Estimated by a model fitted to DFT

1. K2SnCl6(111)/BeS(111)A interface: surrogate r2SCAN+rVV10 separation work 0.5 J/m^2
2. ReO3(110) covered by Cd(0001): surrogate r2SCAN+rVV10 (remark: this method has passed no lab check, and failed one on pairs that react) ideal work of separation (W_sep) 0.6 J/m^2
3. CuAu(101)/Co2MnSi(110) interface: surrogate r2SCAN+rVV10 separation work 3 J/m^2
4. Th(110)/Y3Ge5(010) interface: surrogate r2SCAN+rVV10 separation work 2.2 J/m^2